Machine-learning estimates, not calculations

Pm-3m SrTl(110) on Pm-3m YAg(110) by ML-predicted r2SCAN+rVV10 => ideal work of separation 1.53 J/m^2
Sc(0001) on SrO(110) (rock salt structure) by ML-predicted r2SCAN+rVV10 (remark: this method failed a lab check: a work of adhesion's change between two substrates) => ideal work of separation 2.2 J/m^2
PdHg (110)/BaAgP (11$\bar{2}$0) interface by ML-predicted r2SCAN+rVV10 (remark: this method failed a lab check: work of separation) => ideal work of separation 1.37 J/m^2
P63mc CdSe(10-10) on F-43m CdS(111)A by ML-predicted r2SCAN+rVV10 => ideal work of separation 0.67 J/m^2
K (110)–BaF$_{2}$ (111) interface by ML-predicted r2SCAN+rVV10 (remark: this method failed a lab check: a work of adhesion's change between two substrates) => ideal work of separation 0.3 J/m^2
Au (111)/Ta$_{5}$N$_{6}$ (0001) interface by ML-predicted r2SCAN+rVV10 => ideal work of separation 2.81 J/m^2
KSmS$_{2}$ (10$\bar{1}$4)/SnSe (010) (Cmcm) interface by ML-predicted r2SCAN+rVV10 => ideal work of separation 0.52 J/m^2
Co$_{2}$MnGa (110)/Cs$_{2}$HgO$_{2}$ (110) interface by ML-predicted r2SCAN+rVV10 (remark: this method failed a lab check: work of separation) => ideal work of separation 1.35 J/m^2
NbAu$_{2}$ (10$\bar{1}$0)/Ni$_{3}$C (11$\bar{2}$3) interface by ML-predicted r2SCAN+rVV10 => ideal work of separation 4.65 J/m^2
Be (0001)/Ca (100) interface by ML-predicted r2SCAN+rVV10 => ideal work of separation 2.01 J/m^2
NdHg (111)/PtTe$_{2}$ (0001) interface by ML-predicted r2SCAN+rVV10 => ideal work of separation 1.63 J/m^2
Pnma Ir3Si4(100) on P63/mmc YCuO2(10-10) by ML-predicted r2SCAN+rVV10 (remark: this method failed a lab check: work of separation) => ideal work of separation 2.34 J/m^2
Re (0001)/WC (10$\bar{1}$0) interface by ML-predicted r2SCAN+rVV10 => ideal work of separation 5.66 J/m^2
Ni$_{3}$Si (110)/trigonal GeO$_{2}$ (10$\bar{1}$0) interface by ML-predicted r2SCAN+rVV10 (remark: this method failed a lab check: work of separation) => ideal work of separation 2.79 J/m^2
Fm-3m GeTe(100) on Pnma SrHfO3(010) by ML-predicted r2SCAN+rVV10 => ideal work of separation 0.94 J/m^2
TlBiS$_{2}$ (10$\bar{1}$1)/Cu$_{2}$MgSiS$_{4}$ (110) interface by ML-predicted r2SCAN+rVV10 => ideal work of separation 0.47 J/m^2
Al (100)/Rb$_{2}$PtS$_{2}$ (011) interface by ML-predicted r2SCAN+rVV10 (remark: this method failed a lab check: work of separation) => ideal work of separation 0.38 J/m^2
PtCoO$_{2}$ (01$\bar{1}$2)/AlB$_{2}$ (10$\bar{1}$1) interface by ML-predicted r2SCAN+rVV10 => ideal work of separation 2.42 J/m^2
SrMg$_{2}$N$_{2}$ (10$\bar{1}$1)/CaZn$_{2}$P$_{2}$ (0001) interface by ML-predicted r2SCAN+rVV10 => ideal work of separation 0.88 J/m^2
LiTl (110)/Pd$_{20}$Te$_{7}$ (11$\bar{2}$0) interface by ML-predicted r2SCAN+rVV10 => ideal work of separation 1.88 J/m^2
Pt$_{3}$Sn (111)–VSi$_{2}$ (0001) interface by ML-predicted r2SCAN+rVV10 (remark: this method has passed no lab check, and failed one on pairs that react) => ideal work of separation 3.69 J/m^2
Pt$_{2}$B (10$\bar{1}$0)/CoB (210) interface by ML-predicted r2SCAN+rVV10 => ideal work of separation 3.4 J/m^2
R-3m Sr3V2O8(01-15) on I-42d CuInSe2(101) by ML-predicted r2SCAN+rVV10 => ideal work of separation 0.64 J/m^2
Im-3m Nb(110) on I4/mcm W5Si3(100) by ML-predicted r2SCAN+rVV10 => ideal work of separation 3.5 J/m^2